Estimated by a model fitted to DFT

We ran ML-predicted r2SCAN+rVV10 on β-BeO₂H₂(101) deposited on cubic CdTe(111)B and found that its work of separation is 0.45 J/m².